Estimates, from a fitted model

# ML-estimated band gap energy [eV]; ML-estimated formation enthalpy [eV/atom]; ML-estimated mean atomic volume [Å³ per atom]; ML-estimated highest Raman-active frequency [cm⁻¹]; ML-estimated shear modulus [gigapascals]
Sr3CdRuO6 is 0.99 -2.4 14.15 635 52
monoclinic TlSbAs2O6 (P21, #4) is 3.23 -1.3 17.09 842 14.2
Sr2Cu2SnSe5 is 1.43 -1.1 24.6 221 20.6
Al0.9Ga0.1As0.58Sb0.42 is 1.59 -0.43 25.2 379 36.7
Gd9Sb4RhO25 is 3.24 -3.0 13.02 758 66
NaSbO2 is 2.82 -1.7 15.88 634 20.2
Nd3GaS6 is 2.51 -2.0 22.8 365 33.3
Na0.5K0.5PF6 is 10.28 -3.0 13.97 879 8.2